Estimates, from a fitted model

For each compound: ML-estimated enthalpy of formation [eV per atom]; ML-estimated atomic volume [Å³/atom]
PaO4 | -3.1 13.64
UCo3 | -0.16 13.47
ThRu5 | -0.09 16.61
ThB2 | -0.72 13.62
ThZr | -0.09 28.2
ThIn2 | -0.42 27.0
UCd2 | -0.07 23.4
Ca2Am3I13 | -1.6 40.4
NpCo3 | -0.15 13.80
YNpO4 | -3.7 13.15
U4O7 | -3.6 14.15
Hf2Po3Te10 | -0.37 33.1
ThCu5 | -0.15 15.30
ThZrSe4 | -1.7 25.4
PuH2 | -0.61 12.56
SrUS2O8 | -2.4 13.90